Approximate values: calculated results with some random noise added.

The approximate r2SCAN data give the lowest energy found relative to the nearest-neighbour configuration for defects 5.45 Å apart in charge state 0 for As on Si's site next to Ga on Si's site in diamond cubic Si (Fd-3m) as 0.30 eV.
For the lowest energy found relative to the nearest-neighbour configuration for defects 4.57 Å apart in charge state +1 of an O monovacancy paired with Al at the Zr position (V_{O}–Al_{Zr}) in baddeleyite (zirconium(IV) oxide), approximate r2SCAN yields about 0.85 eV.
The value we adopt for the approximate r2SCAN lowest energy found relative to the nearest-neighbour configuration for defects 4.41 Å apart in charge state 0 of N at the O position paired with As at the Ge position (N_{O}–As_{Ge}) in argutite (germanium(IV) oxide) is 0.7 eV.
The approximate r2SCAN functional places the lowest energy found relative to the nearest-neighbour configuration for defects 4.68 Å apart in charge state -2 for Li at the Zn position paired with Li at the Zn position (Li_{Zn}–Li_{Zn}) in InGaZnO4 (indium gallium zinc oxide) (P2/m, no. 10, alloy with ordered site occupancy) at about 0.01 eV.
According to approximate r2SCAN, the lowest energy found relative to the nearest-neighbour configuration for defects 3.96 Å apart in charge state +1 for Hf at the Zr position paired with F at the O position (Hf_{Zr}–F_{O}) in m-zirconium(IV) oxide equals about -0.20 eV.
Evaluating the lowest energy found relative to the nearest-neighbour configuration for defects 4.44 Å apart in charge state -1 for N on S's site next to a vacancy of S in 2H-MoS2 (P63/mmc) with approximate r2SCAN gives about 0.77 eV.
Next is a Zn monovacancy paired with S at the O position (V_{Zn}–S_{O}) in wurtzite zinc monoxide (P63mc, no. 186) (remark: S_O–v_Zn can rearrange into a lower defect), where approximate r2SCAN puts the lowest energy found relative to the nearest-neighbour configuration for defects 4.57 Å apart in charge state -2 at about 0.57 eV.
Approximate r2SCAN puts the lowest energy found relative to the nearest-neighbour configuration for defects 4.7 Å apart in charge state -2 for Mg at the Ga position paired with C at the As position (Mg_{Ga}–C_{As}) in cubic gallium monoarsenide at 0.2 eV.
If approximate r2SCAN is used for C on N's site next to Ca on Al's site in wurtzite AlN (P63mc), the resulting lowest energy found relative to the nearest-neighbour configuration for defects 3.08 Å apart in charge state -2 is -0.70 eV.
For the lowest energy found relative to the nearest-neighbour configuration for defects 3.85 Å apart in charge state -1 for Sn at a substitutional site paired with In at a substitutional site (Sn_{Si}–In_{Si}) in diamond cubic elemental silicon (Fd-3m, no. 227), the approximate r2SCAN value is -0.41 eV.
Turning to an O monovacancy paired with Al at the Sc position (V_{O}–Al_{Sc}) in cubic scandium sesquioxide (Ia-3, no. 206), the approximate r2SCAN lowest energy found relative to the nearest-neighbour configuration for defects 4.16 Å apart in charge state +2 amounts to 0.8 eV.
Our approximate r2SCAN estimate of the lowest energy found relative to the nearest-neighbour configuration for defects 4.49 Å apart in charge state +2 for an O monovacancy paired with Al at the Y position (V_{O}–Al_{Y}) in cubic yttrium sesquioxide is about 1.19 eV.
